Rough figures, taken from calculations and perturbed at random

Within approximate HSE06, Mg on Hf's site next to Ti on Hf's site in monoclinic HfO2 in P21/c is found to have a pair binding energy (Mg<sub>Hf</sub>′′ + Ti<sub>Hf</sub><sup>×</sup> ⇌ (Mg<sub>Hf</sub>–Ti<sub>Hf</sub>)′′, isolated defects minus complex) of 0.21 eV.